ML estimates for known or invented materials:

## K3DyNb2O8 (P-3m1), (21-30) surface
ML-DFT (r2SCAN) results
remark: 4f levels left out
ionization potential: 5.79 eV

## CuGaCrO4 (copper gallium chromium oxide) (Imma), (211) surface
ML-r²SCAN+U results
ionization potential: 5.60 eV

## In3LaAl2Mo2Se13 (P312), (0001) surface
ML-r²SCAN+rVV10 results
ionization potential: 5.53 eV

## CaAl2S3 (calcium aluminum sulfide) (C2/m), (13-2) surface
ML-r²SCAN+rVV10 results
ionization potential: 4.86 eV

## SrLaYScO5Cl (Pcca), (110) surface
ML-DFT (r2SCAN) results
ionization potential: 5.38 eV

## double perovskite Ca2ZnWO6, (010) surface
ML-DFT (r2SCAN) results
ionization potential: 6.65 eV

## Ti2NbWO8 (P2/m), (10-2) surface
ML-r²SCAN+U results
ionization potential: 5.44 eV

## Bi2CdO4 (P42/mbc), (110) surface
ML-DFT (r2SCAN) results
ionization potential: 5.80 eV

## NdScSe3 (Pnma), (121) surface
ML-DFT (r2SCAN) results
remark: 4f levels left out
ionization potential: 5.78 eV

## Ca3CuSb2O9 (P21), (100) surface
ML-DFT (r2SCAN) results
ionization potential: 5.72 eV

## CaMn2O4 (calcium manganese oxide) (I41/amd), (001) surface
ML-DFT (r2SCAN) results
ionization potential: 4.45 eV

## Li10Au3Mg4GaAl2As10 (C2), (10-1) surface
ML-DFT (r2SCAN) results
ionization potential: 4.04 eV